Machine-learning estimates, not calculations

Q: What does surrogate r2SCAN+rVV10 give for I4/mmm NbPd3(112) on I4/mmm TiAl3(101)?
A: The W$_{sep}$ is 3.8 J/m^2.

Task: estimate the surrogate r2SCAN+rVV10 result for hexagonal Co(0001)/AgScO$_2$(01$\bar{1}$2) (remark: this method failed a lab check: work of separation).
Answer: W$_{sep}$ 1.55 J/m^2

Task: estimate the surrogate r2SCAN+rVV10 result for TiIr$_3$(100)/MoGe$_2$(101).
Answer: W$_{sep}$ 4.2 J/m^2

Task: estimate the surrogate r2SCAN+rVV10 result for CuAu(101)/ZrSi$_2$(001) (remark: this method has passed no lab check, and failed one on pairs that react).
Answer: W$_{sep}$ 2.59 J/m^2